Surrogate-model predictions

Formula	Method	Remark	W_sep [J/m^2]
Ti(0001)/MoN(10−10)	ML-predicted r2SCAN+rVV10	this method has passed no lab check, and failed one on pairs that react	5
film of orthorhombic TiGe2(010) on rhombohedral NiBr2(0001)	ML-predicted r2SCAN+rVV10	this method failed a lab check: work of separation	0.3
film of tetragonal TmOI(001) on β-BeO2H2(011)	ML-predicted r2SCAN+rVV10	-	0.2
film of C40 NbGe2(10-11) on tetragonal SnO2(100)	ML-predicted r2SCAN+rVV10	this method failed a lab check: work of separation	1.7
film of CsCl-type ThTe(110) on hexagonal Zr5Ge3(10-10)	ML-predicted r2SCAN+rVV10	-	2.6
film of bcc W(100) on cubic In2O3(100)	ML-predicted r2SCAN+rVV10	this method failed a lab check: work of separation	3.2
film of orthorhombic Co2Si(001) on cubic RuAl(100)	ML-predicted r2SCAN+rVV10	-	5
R-3m PdCoO2(01-12) on R-3m RbHoSe2(0001)	ML-predicted r2SCAN+rVV10	this method failed a lab check: work of separation	0.4
P63/mmc Tm(0001) on P-6m2 GaSe(0001)	ML-predicted r2SCAN+rVV10	this method failed a lab check: work of separation	1.5
film of fcc Au(100) on pyrite-type PdSb2(100)	ML-predicted r2SCAN+rVV10	-	1.7
film of cubic ScPd3(111) on columbite MgNb2O6(100)	ML-predicted r2SCAN+rVV10	this method failed a lab check: work of separation	1.6
Pb(001)/NiSi(210)	ML-predicted r2SCAN+rVV10	this method has passed no lab check, and failed one on pairs that react	1.6